{"formula": "Ca₂Be₃CoSi₃Ni", "sg": "R3m", "xc": "ML-DFT-r2SCAN", "reflectivity at the dip wavelength [%]": 37}